{"formula": "La₂ZnGa₂N₄O", "sg": "P2/c, No. 13", "xc": "ML-hybrid DFT (HSE06)", "estimated band gap [eV]": 2.61}